Estimates, from a fitted model

# ML-estimated thermal conductivity [W/(cm K)]; ML-estimated bulk modulus K [GPa]; ML-estimated melting temperature [K]
Si7H9OsCl2 (Pnma), 0.039 20.4 578
cadmium monochloride (CdCl), 0.013 23.1 684
CoMo2S5, 0.057 81 1390
Si2CrHO6, 0.051 103 1562
In5Yb3O12, 0.060 168 2272
K1.8Rb0.2Cd3Te4, 0.0056 20.3 1040
Al5Sr2As5 (#62), 0.040 59 1600
Zn0.4Mg0.6Se, 0.038 55 1530